Estimates for ideal, clean interfaces

film of Zn(0001) on ScPO₄(100) by ML-r²SCAN+rVV10 (remark: this method failed a lab check: a work of adhesion's change between two substrates) -> work of interfacial separation per unit area 0.46 J/m^2
Ta₂C(0001)/Cs(110) by ML-r²SCAN+rVV10 -> interface separation energy 0.91 J/m^2
Mo₃Ge(100)/Li₂Se(111) by ML-r²SCAN+rVV10 (remark: this method failed a lab check: work of separation) -> interface separation energy 1.04 J/m^2
hexagonal La(0001)/TiSi₂(010) (Cmcm) by ML-r²SCAN+rVV10 -> interface separation energy 3.14 J/m^2
HoTl(110)/SmSF(001) by ML-r²SCAN+rVV10 (remark: this method failed a lab check: work of separation) -> interface separation energy 1.52 J/m^2
Ga₃PO₇(112̄0)/NaI(100) by ML-r²SCAN+rVV10 -> interface separation energy 1.03 J/m^2
Pm-3n Nb3Sn(100) on I4/mcm Zr2Si(101) by ML-r²SCAN+rVV10 -> interface separation energy 3.75 J/m^2
SrAg₅(112̄1)/MgTa₂O₆(101) by ML-r²SCAN+rVV10 (remark: this method failed a lab check: work of separation) -> interface separation energy 0.85 J/m^2
Ag(110)/LiC(112) by ML-r²SCAN+rVV10 (remark: this method failed a lab check: work of separation) -> interface separation energy 0.89 J/m^2
Pt₃Si(101̄)/LaCuOS(102) by ML-r²SCAN+rVV10 (remark: this method failed a lab check: work of separation) -> interface separation energy 1.56 J/m^2
Ni₃Ge(100)/Mo₂C(101) by ML-r²SCAN+rVV10 -> interface separation energy 4.76 J/m^2
CoAl(100)/YPt₃(100) by ML-r²SCAN+rVV10 -> interface separation energy 5.88 J/m^2
Ni₃Ge(111)/Na₃P(0001) by ML-r²SCAN+rVV10 (remark: this method failed a lab check: work of separation) -> interface separation energy 0.92 J/m^2
Zn₂SnO₄(101) [spinel (111)]/CaO₂H₂(0001) by ML-r²SCAN+rVV10 -> interface separation energy 1 J/m^2
P-6m2 MoP(10-10) on Cmcm Pd3S(001) by ML-r²SCAN+rVV10 -> interface separation energy 2.51 J/m^2
Zr(101̄0)/HoRh(110) by ML-r²SCAN+rVV10 -> interface separation energy 3.12 J/m^2
Sb(0001) on MgF2(101) (rutile structure) by ML-r²SCAN+rVV10 (remark: this method failed a lab check: a work of adhesion's change between two substrates) -> work of interfacial separation per unit area 0.24 J/m^2
CsPbCl₃(100)/Pr₂O₂Se(011̄1) by ML-r²SCAN+rVV10 -> interface separation energy 0.54 J/m^2
FeCo(110)/FeNi₃(100) by ML-r²SCAN+rVV10 -> interface separation energy 4.83 J/m^2
PtSi(101)/RuAl(111) by ML-r²SCAN+rVV10 -> interface separation energy 3.92 J/m^2
TiW(110) [bcc (110)]/YZn(100) by ML-r²SCAN+rVV10 -> interface separation energy 3.32 J/m^2
P6422 TaSi2(10-10) on Fm-3m LaSb(100) by ML-r²SCAN+rVV10 -> interface separation energy 1.75 J/m^2
Y₃Ge₅(001)/YPd₃(100) by ML-r²SCAN+rVV10 -> interface separation energy 3.88 J/m^2
Sc₅Si₃(101̄0)/Ta₂C(011̄1) by ML-r²SCAN+rVV10 -> interface separation energy 3.14 J/m^2
Sc₅Ge₃(101̄0)/Pt₂Si₃(101̄0) by ML-r²SCAN+rVV10 -> interface separation energy 3.06 J/m^2
CuSe₂(001)/PdCu₃(100) by ML-r²SCAN+rVV10 -> interface separation energy 2.25 J/m^2
Fm-3m PbSe(100) on P-4m2 InGaSb2(112) [zincblende (110)] by ML-r²SCAN+rVV10 -> interface separation energy 0.36 J/m^2
SnO₂(101)/hexagonal MoS₂(0001) by ML-r²SCAN+rVV10 -> interface separation energy 0.42 J/m^2
InSe(0001) (P6₃/mmc)/CdO(100) by ML-r²SCAN+rVV10 -> interface separation energy 0.44 J/m^2
RhTe(101̄0)/SrHfO₃(001) by ML-r²SCAN+rVV10 (remark: this method failed a lab check: work of separation) -> interface separation energy 0.64 J/m^2
BaPd(010)/Ti(101̄1) by ML-r²SCAN+rVV10 -> interface separation energy 1.93 J/m^2
P6/mmm ZrB2(11-20) on Pna21 CdP2(100) by ML-r²SCAN+rVV10 (remark: this method failed a lab check: work of separation) -> interface separation energy 1.86 J/m^2